Rough figures, taken from calculations and perturbed at random

Interstitial O diffusion in Ag was studied in approximate r2SCAN, where its E$_{mig}$ for 3D diffusion equals 0.33 eV.
Y on Al's site next to a vacancy of Al in wurtzite AlN (P63mc) was studied in approximate HSE06 (remark: Y_Al–v_Al can rearrange into a lower defect; v_Al can rearrange into a lower defect), where its E$_{bind}$ (energy cost of separating the pair) for Y$_{Al}^{0}$ + V$_{Al}^{0}$ → (Y$_{Al}$–V$_{Al}$)$^{0}$ equals 0.26 eV.
An Y-for-Zr substitution next to the O vacancy in zircon (O$_4$SiZr) was studied in approximate HSE06, where its trap level E$_t$ − E$_v$ (−/+) equals 3.45 eV.
A Zr-for-Sc substitution next to the O vacancy in cubic O$_3$Sc$_2$ (Ia-3) was studied in approximate HSE06, where its E$_{bind}$ (energy cost of separating the pair) for Zr$_{Sc}^{0}$ + V$_{O}^{0}$ → (Zr$_{Sc}$–V$_{O}$)$^{0}$ equals 0.62 eV.
A N-for-O substitution next to a Si-for-Hf substitution in HfO$_4$Zr (Pc) (chemically ordered alloy) was studied in approximate HSE06, where its E$_{bind}$ (energy cost of separating the pair) for neutral pair from neutral constituents equals 0.49 eV.
Within approximate HSE06, a Sn-for-Hf substitution next to the O vacancy in monoclinic HfO$_2$ is found to have an E$_{bind}$ (energy cost of separating the pair) for Fermi level in the middle of the gap of 0.2 eV.
Within approximate HSE06, interstitial Cl diffusion in O$_2$Zr (P4$_2$/nmc) (tetragonal, q=-1) (remark: The r2SCAN search in the smaller supercell gave a path whose top lies 0.7 eV above this path's highest saddle in that same cell; With this defect the whole of the smaller supercell can distort from the tetragonal structure, and fall in r2SCAN by 1.8 eV; The lowest form's or the saddle's largest moves, in the smaller cell and then in HSE06, add up to over 0.8 Å, so HSE06's value is less sure) is found to have a migration barrier in the (0 0 1) plane of 1.14 eV.
A C-for-O substitution next to a S-for-O substitution in monoclinic Ga$_2$O$_3$ was studied in approximate HSE06, where its E$_{bind}$ (energy cost of separating the pair) for Fermi level in the middle of the gap equals 0.65 eV.
Within approximate HSE06, a N-for-O substitution next to the Y vacancy in cubic O$_3$Y$_2$ is found to have a trap level E$_t$ − E$_v$ (0/+) of 2.76 eV.
Within approximate HSE06, a C-for-Ga substitution next to a F-for-N substitution in GaN (remark: the host may rearrange around C_Ga–F_N(-1); at or just beyond a band edge in HSE06) is found to have a trap level E$_t$ − E$_v$ (−/0) of 3.11 eV.
Within approximate HSE06, a substitutional Se impurity next to a monovacancy in Si (remark: at or just beyond a band edge in HSE06) is found to have a trap level E$_t$ − E$_v$ (+/2+) of 0.29 eV.
Within approximate HSE06, an Al-for-Si substitution next to the Na interstitial in alpha-quartz O$_2$Si is found to have a trap level E$_t$ − E$_v$ (0/+) of 0.46 eV.
An O-for-As substitution next to an O-for-As substitution in AlAs was studied in approximate HSE06, where its E$_{bind}$ (energy cost of separating the pair) for Fermi level at the valence band maximum equals 0.05 eV.
Within approximate HSE06, B on C's site next to B on C's site in C (Fd-3m) is found to have an E$_{bind}$ (energy cost of separating the pair) for B$_{C}^{-}$ + B$_{C}^{-}$ + h⁺ → (B$_{C}$–B$_{C}$)$^{-}$ of 0.64 eV.
A Be-for-In substitution next to a Cd-for-In substitution in InP was studied in approximate HSE06 (remark: the host may rearrange around Be_In–Cd_In(0)), where its E$_{bind}$ (energy cost of separating the pair) for neutral pair from neutral constituents equals 0.65 eV.
Within approximate HSE06, C on Si's site next to Ti on Si's site in β-Si3N4 (P63/m) (remark: some electrons of C_Si–Ti_Si(-4) may be the host's own; C_Si–Ti_Si(-4) may not be converged) is found to have a trap level E$_t$ − E$_v$ (4−/3−) of 5.25 eV.
A N-for-O substitution next to a N-for-O substitution in rhombohedral AlLaO$_3$ was studied in approximate HSE06, where its E$_{bind}$ (energy cost of separating the pair) for N$_{O}^{0}$ + N$_{O}^{+}$ → (N$_{O}$–N$_{O}$)$^{+}$ equals 2.21 eV.
The Si vacancy in 4H-CSi was studied in approximate HSE06 (remark: v_Si(-4) may not be converged; v_Si can rearrange into a lower defect), where its trap level E$_t$ − E$_v$ (4−/3−) equals 3.47 eV.
The O vacancy next to the H interstitial in alpha-quartz GeO$_2$ was studied in approximate HSE06, where its trap level E$_t$ − E$_v$ (−/+) equals 4.13 eV.
A N-for-As substitution next to the H interstitial in AsGa was studied in approximate HSE06, where its E$_{bind}$ (energy cost of separating the pair) for N$_{As}^{0}$ + H$_{i}^{+}$ + e⁻ → (N$_{As}$–H$_{i}$)$^{0}$ equals 1.55 eV.
Within approximate HSE06, a C-for-N substitution next to the B vacancy in h-BN (P6$_3$/mmc) (remark: C_N–v_B(-3) may not be converged; C_N–v_B can rearrange into a lower defect) is found to have a trap level E$_t$ − E$_v$ (3−/2−) of 4.9 eV.
Interstitial P diffusion in As$_2$GaIn (P-4m2) (ordered zinc-blende, q=+1) was studied in approximate r2SCAN, where its migration barrier in the (0 0 1) plane equals 0.48 eV.
Interstitial Be diffusion in N$_2$OSi$_2$ (Cmc2$_1$) (orthorhombic, q=+2) was studied in approximate r2SCAN, where its [0 0 1] migration barrier equals 0.93 eV.
Within approximate r2SCAN, interstitial Fe diffusion in OZn (q=+2, unpaired electrons: 4) is found to have a migration barrier in the (0 0 1) plane of 0.15 eV.
Within approximate HSE06, a S-for-P substitution next to the H interstitial in GaP is found to have an E$_{bind}$ (energy cost of separating the pair) for Fermi level at the valence band maximum of -0.14 eV.
Within approximate HSE06, C on S's site next to O on S's site in 2H-MoS2 (P63/mmc) (remark: C_S–O_S(0) has its parts in two layers) is found to have an E$_{bind}$ (energy cost of separating the pair) for Fermi level at the valence band maximum of 0.01 eV.
Within approximate r2SCAN, interstitial F diffusion in Au is found to have an E$_{mig}$ for 3D diffusion of 0.06 eV.
Within approximate r2SCAN, interstitial He diffusion in Cu is found to have an E$_{mig}$ for 3D diffusion of 0.3 eV.
Within approximate HSE06, an Al-for-Zn substitution next to a native O interstitial in GaInO$_4$Zn (P2/m) (chemically ordered alloy) is found to have an E$_{bind}$ (energy cost of separating the pair) for Al$_{Zn}^{+}$ + O$_{i}^{2-}$ → (Al$_{Zn}$–O$_{i}$)$^{-}$ of 1.61 eV.
A Ga-for-Al substitution next to the O vacancy in θ-Al$_2$O$_3$ was studied in approximate HSE06, where its E$_{bind}$ (energy cost of separating the pair) for Ga$_{Al}^{0}$ + V$_{O}^{0}$ → (Ga$_{Al}$–V$_{O}$)$^{0}$ equals 1.19 eV.
Within approximate HSE06, the Te vacancy next to the Zn vacancy in TeZn (remark: v_Te can rearrange into a lower defect) is found to have an E$_{bind}$ (energy cost of separating the pair) for Fermi level at the valence band maximum of 1.01 eV.
Within approximate HSE06, a Hf-for-In substitution next to the F interstitial in bixbyite In$_2$O$_3$ (remark: Hf_In–F_i can rearrange into a lower defect) is found to have a trap level E$_t$ − E$_v$ (0/+) of 0.54 eV.